# ML estimates for possibly hypothetical materials

- Ga$_{0.04}$Ge$_{0.24}$Si$_{0.05}$Te$_{0.54}$Se$_{0.13}$ glass: ML-r2SCAN+D3 (remark: a learned potential made the glass) estimated gap without tail states 1.1 eV
- Ni5Ga3 on 4H-SiC(000-1): ML-r2SCAN with HSE06 band edges (remark: this method failed a lab check) electron barrier 1.2 eV